Crystal	Theory	Remark	Hole barrier from the first layer into the second [eV]
SrTi0.25Sn0.75O3–PbZrO3 heterointerface, (001) orientation, at the in-plane lattice constant of LaAl0.75Sc0.25O3	an ML model of a dielectric-dependent hybrid with spin–orbit coupling	this method failed a lab check	-1.5